Machine-learning estimates, not calculations

We ran estimated HSE06 hybrid DFT on S on N's site next to interstitial C in wurtzite GaN (P63mc) and found that its pair binding energy (positive means attraction) for neutral defects is 0.81 eV.
We ran ML-estimated HSE06 hybrid DFT on the In_Zn–Mn_i pair in B4 zinc oxide and found that its pair binding energy (positive means attraction) for p-type limit, E_F = E_v is -1.75 eV.
We ran estimated r2SCAN meta-GGA on migration of the Pt interstitial in tetragonal tin monoxide (P4/nmm) (charge state +2) and found that its migration barrier is 1.04 eV.
We ran ML-predicted r2SCAN meta-GGA on migration of the Sr interstitial in diamond-cubic carbon (Fd-3m) (charge state +2) and found that its migration barrier is 2.76 eV.
We ran ML-predicted HSE06 hybrid DFT on the Ca_B–V_N pair in c-boron nitride (remark: shallow levels aren't counted) and found that its (2+/+) double donor level above the valence band is 1.42 eV.
We ran ML-estimated HSE06 hybrid DFT on the Au_Si–V_Ge pair in zinc-blende Si0.5Ge0.5 (an ordered alloy) (remark: shallow levels aren't counted) and found that its (0/-) acceptor level above the valence band is 0.27 eV.
We ran ML-HSE06 hybrid DFT on the As_Si–Zn_Si pair in 4H-silicon carbide and found that its pair binding energy (positive means attraction) for (As_Si–Zn_Si)^0 from As_Si^+ + Zn_Si^- is 0.55 eV.
We ran ML-predicted r2SCAN meta-GGA on migration of the B_Co–V_Co pair in hcp cobalt (P6_3/mmc) and found that its migration barrier is 0.85 eV.
When the Be_Mg–Sc_Mg pair in periclase (magnesium oxide) is calculated with surrogate HSE06 hybrid DFT, the pair binding energy (positive means attraction) for (Be_Mg–Sc_Mg)^+ from Be_Mg^0 + Sc_Mg^+ is 0.21 eV.
When the C_Zr–Na_i pair in baddeleyite (zirconium dioxide) is calculated with estimated HSE06 hybrid DFT, the pair binding energy (positive means attraction) for n-type limit, E_F = E_c is 2.13 eV.
When the Na_Al–Na_Al pair in α-aluminum oxide (R-3c) is calculated with ML-estimated HSE06 hybrid DFT, the pair binding energy (positive means attraction) for neutral defects is 1.9 eV.
When S migration by the interstitial mechanism in SnO2 (P42/mnm) (rutile, charge 0) is calculated with surrogate HSE06 hybrid DFT, the migration barrier is 0.87 eV.